Estimates, from a fitted model

For each compound: ML-estimated volume per atom [Å³]; ML-estimated Debye θ [K]; ML-estimated hardness [gigapascals]
CsAlTe4: 38.9 140 1.14
RbZnInS3: 26.4 220 1.65
Ba2Fe2Te2OF2: 21.1 220 3.07
Eu5Cd2Y5O: 32.2 180 1.17
K2CuBr4O12 (P21/c): 16.13 230 1.95
SnCl4 (tin tetrachloride): 31.7 130 0.56
Hf2CoB2Rh5: 12.99 370 9.6
GdSiPd: 19.00 270 5.8
AsPt3Pb2: 19.74 170 3.52
BaCaVP1.95As0.05O9: 13.01 460 5.9
NaSrCoO3: 13.57 370 5.5
La2In5Rh3: 21.7 220 3.86
ZrAl2Br8: 32.5 120 1.25
Cs2Be3Pb2F12: 15.76 230 2.05
KLiMgSb2O7: 12.59 440 4.68
H6C6SBrNO3: 11.68 240 1.45